Rough figures, taken from calculations and perturbed at random.

For the carbon–cadmium complex (C_P–Cd_In) in InP (indium phosphide) (remark: C_P–Cd_In can rearrange into a lower defect), we find the approximate HSE06 (1-/2-) double acceptor level above the valence band to be 0.3 eV.
We consider the lithium–lithium complex (Li_Zn–Li_Zn) in ZnO (zinc oxide) (remark: a level of Li_Zn(0) may be missing; Li_Zn probably holds its hole too weakly here), for which the approximate HSE06 E_bind (neutral defects, isolated defects minus complex) is about 0.23 eV.
The approximate PBE0 data give the E_bind (Sr_Hf[0] + V_O[2+] ⇌ (Sr_Hf-V_O)[2+], isolated defects minus complex) for the strontium–vacancy complex (Sr_Hf–V_O) in monoclinic ordered Hf0.5Zr0.5O2 (Pc, an ordered alloy) (remark: the host may rearrange around Sr_Hf–v_O(+2)) as about 1.2 eV.
Approximate HSE06 predicts the E_bind (neutral defects, isolated defects minus complex) for the beryllium–beryllium complex (Be_Ga–Be_Ga) in beta-Ga2O3 (C2/m) to be 0.9 eV.
For the binding energy between a solute atom and a vacancy (positive if favourable) for the tantalum–vacancy pair moving on the gold sublattice in Au, the approximate r2SCAN value is 0.18 eV.
The value we adopt for the approximate r2SCAN E_bind (N_Si[0] + V_Si[1-] ⇌ (N_Si-V_Si)[1-], isolated defects minus complex) of N on Si's site next to a vacancy of Si in diamond cubic Si (Fd-3m) is 2.20 eV.
Going by approximate HSE06 (VASP, unrelaxed, k points: 2), the segregation energy with respect to a bulk site for As_Si in the film at the a-Ti0.50Si0.50/Si interface (sample 6, site 13, neighbors: 6 Ti, 2 Si) should be about -0.82 eV.
We consider the beryllium–phosphorus complex (Be_Si–P_Si) in 4H-SiC, for which the approximate HSE06 acceptor ionization energy (0/1-) is 0.8 eV.
For the silicon–tungsten complex (Si_Hf–W_Hf) in baddeleyite-type HfO2, we find the approximate HSE06 E_bind (Si_Hf[1-] + W_Hf[1-] ⇌ (Si_Hf-W_Hf)[2-], isolated defects minus complex) to be about 0.4 eV.
Method: approximate r2SCAN+rVV10 with HSE06 band edges; property: conduction band lineup (ZrNI measured from MoSi2N4); structure: the ZrNI/MoSi2N4 vdW heterojunction; value: -0.37 eV.
The approximate r2SCAN value of the work of separation with slabs frozen at the interface geometry for largely disordered SrTi on amorphous Al2O3 with 7 O/nm² between them (remark: a learned potential made the glass) is 3.44 J m-2.
Note on In in a void of the film (site 1, with 4 Ti and 6 Si as neighbours) at a contact of amorphous Ti0.50Si0.50 on Si, sample 3: change in n-type Schottky barrier height with approximate r2SCAN (VASP, relaxed, spin orbit: False) is about -0.1 eV.
Estimated (3-/4-) transition level above the valence band for the tantalum–yttrium complex (Ta_Hf–Y_Zr) in monoclinic ordered Hf0.5Zr0.5O2 (Pc, an ordered alloy) (remark: some electrons of Ta_Hf–Y_Zr(-3) may be the host's own; some electrons of Ta_Hf–Y_Zr(-4) may be the host's own) (approximate HSE06): about 5.47 eV.
According to approximate r2SCAN, the migration barrier for 3D percolation for Ca_i migration in garnet Y3Al5O12 (Ia-3d, q=+2) equals about 0.87 eV.
Method: approximate r2SCAN+rVV10 with HSE06 band edges; property: conduction band lineup (NaNO3 measured from SiO2); structure: R-3c NaNO3(0001) on P41212 SiO2(101); value: -0.82 eV.
